{"compound": "Ta3ZnSi27Ni27Ag", "space_group": "R-3m", "system": "neutral Ag vacancy, Ag-rich", "method": "ML-r2SCAN", "energy of formation [eV]": -0.2}
{"compound": "HfFeTe3", "space_group": "P21/m", "system": "neutral missing iron atom, Fe-rich growth conditions", "method": "ML-r2SCAN+rVV10", "energy of formation [eV]": 0.2}
{"compound": "MgSrSi", "space_group": "P4/nmm", "system": "neutral missing silicon atom, Si-rich growth conditions", "method": "ML-r2SCAN", "energy of formation [eV]": 2.5}
{"compound": "In3CdGeN5", "space_group": "P21", "system": "neutral missing nitrogen atom, N-rich growth conditions", "method": "ML-r2SCAN", "energy of formation [eV]": 0.6}